Estimated by a model fitted to DFT

Task: estimate the ML-r2SCAN+rVV10 result for the SnF3(110) (Fm-3m)/AgGaTe2(110) (I-42d) interface.
Answer: work of separation 0.4 J/m2

Task: estimate the ML-r2SCAN+rVV10 result for P4132 Ta3Al2C(100) on Pnma Co2Si(100).
Answer: work of separation 5.8 J/m2

Q: What does ML-r2SCAN+rVV10 give for I41/amd Sn(100) on Cmcm Pd3S(001)?
A: The work of separation is 2.6 J/m2.

Task: estimate the ML-r2SCAN+rVV10 result for the Fe2B(001) (I4/mcm)/Ti(0001) (P6_3/mmc) interface.
Answer: work of separation 5.6 J/m2

Q: What does ML-r2SCAN+rVV10 give for the Hf5Te4(100) (I4/m)/IrSi(011) (Pnma) interface?
A: The work of separation is 1.5 J/m2.

Q: What does ML-r2SCAN+rVV10 give for P63/mmc Co(0001) on Fm-3m Cs2PtCl6(111) (remark: this method failed a lab check: work of separation)?
A: The work of separation is 0.7 J/m2.

Task: estimate the ML-r2SCAN+rVV10 result for the ZnWO4(010) (P2/c)/BeS(110) (F-43m) interface.
Answer: work of separation 0.8 J/m2

Task: estimate the ML-r2SCAN+rVV10 result for the Ru7B3(10-10) (P6_3mc)/WC(10-10) (P-6m2) interface.
Answer: work of separation 4.7 J/m2

Task: estimate the ML-r2SCAN+rVV10 result for the Sr2PdO3(001) (Immm)/CdS(110) (F-43m) interface.
Answer: work of separation 0.7 J/m2

Task: estimate the ML-r2SCAN+rVV10 result for Fm-3m Rh(111) on R-3m HgIn(01-12).
Answer: work of separation 3 J/m2

Task: estimate the ML-r2SCAN+rVV10 result for I4/mmm Sr2TiO4(001) on Fm-3m RbF(100).
Answer: work of separation 1 J/m2

Task: estimate the ML-r2SCAN+rVV10 result for W(110) deposited on C(111) (diamond structure) (remark: this method failed its lab check).
Answer: work of separation 3 J/m2

Task: estimate the ML-r2SCAN+rVV10 result for the CoGa(110) (Pm-3m)/YNi2(100) (Fd-3m) interface.
Answer: work of separation 3.2 J/m2

Task: estimate the ML-r2SCAN+rVV10 result for Rh(111) deposited on MgGa2O4(001) (spinel type) (remark: this method failed a lab check: a work of adhesion's change between two substrates).
Answer: work of separation 1.2 J/m2

Task: estimate the ML-r2SCAN+rVV10 result for I41/amd Sn(100) on P4/mmm TiAl(101).
Answer: work of separation 2.2 J/m2

Task: estimate the ML-r2SCAN+rVV10 result for RuAl(110) deposited on NiSi(011) (MnP type) (remark: this method has passed no lab check, and failed one on pairs that react).
Answer: work of separation 3.6 J/m2

Q: What does ML-r2SCAN+rVV10 give for Cmcm Zr3AlN(001) on Immm CsS(011) (remark: this method failed a lab check: work of separation)?
A: The work of separation is 2.1 J/m2.

Task: estimate the ML-r2SCAN+rVV10 result for the MoO2(101) (P4_2/mnm)/VIr3(110) (Pm-3m) interface.
Answer: work of separation 3.3 J/m2

Task: estimate the ML-r2SCAN+rVV10 result for the CoAl(110) (Pm-3m)/KLuS2(10-14) (R-3m) interface (remark: this method failed a lab check: work of separation).
Answer: work of separation 0.7 J/m2

Task: estimate the ML-r2SCAN+rVV10 result for P63/mmc BaNiO3(10-10) on I41/amd ScPO4(110).
Answer: work of separation 0.5 J/m2

Q: What does ML-r2SCAN+rVV10 give for the Co2FeAl(110) (Fm-3m)/LaH2(110) (Fm-3m) interface?
A: The work of separation is 2.1 J/m2.

Q: What does ML-r2SCAN+rVV10 give for the LaRh(001) (Cmcm)/Sr(10-11) (P6_3/mmc) interface?
A: The work of separation is 1.3 J/m2.

Q: What does ML-r2SCAN+rVV10 give for the TaC(100) (Fm-3m)/Ba2ZnN2(001) (I4/mmm) interface (remark: this method failed a lab check: work of separation)?
A: The work of separation is 1.1 J/m2.

Task: estimate the ML-r2SCAN+rVV10 result for R-3m Bi2Te3(0001) on Pbcn AlTaO4(001).
Answer: work of separation 0.3 J/m2

Task: estimate the ML-r2SCAN+rVV10 result for the Ti3O(0001) (P-31c)/Pd(100) (Fm-3m) interface.
Answer: work of separation 5.8 J/m2

Q: What does ML-r2SCAN+rVV10 give for the TaIr3(100) (Pm-3m)/KLaS2(10-14) (R-3m) interface (remark: this method failed a lab check: work of separation)?
A: The work of separation is 1.7 J/m2.

Q: What does ML-r2SCAN+rVV10 give for P6/mmm NdGa2(10-11) on F-43m CdS(110) (remark: this method failed a lab check: work of separation)?
A: The work of separation is 1.4 J/m2.

Q: What does ML-r2SCAN+rVV10 give for Ir(111) deposited on Sc-ended ScB2(0001) (aluminium diboride type) (remark: this method has passed no lab check, and failed one on pairs that react)?
A: The work of separation is 5.1 J/m2.

Q: What does ML-r2SCAN+rVV10 give for Ca(001) deposited on MoSi2(101) (molybdenum disilicide type) (remark: this method has passed no lab check, and failed one on pairs that react)?
A: The work of separation is 2.2 J/m2.

Q: What does ML-r2SCAN+rVV10 give for the LaRh2(111) (Fd-3m)/CaAg(010) (Cmcm) interface?
A: The work of separation is 1.9 J/m2.

Task: estimate the ML-r2SCAN+rVV10 result for Fm-3m Ag(110) on I4/mmm TiGa3(112).
Answer: work of separation 1.9 J/m2

Q: What does ML-r2SCAN+rVV10 give for P63/mmc Be(10-11) on Pm-3m TiRe(100)?
A: The work of separation is 5 J/m2.